Machine-learning estimates for real and hypothetical materials (not calculations)

Ge₃Bi₂S₇ (Pnnm)
functional: ML-r²SCAN+rVV10
hole effective mass: 1.11 m_0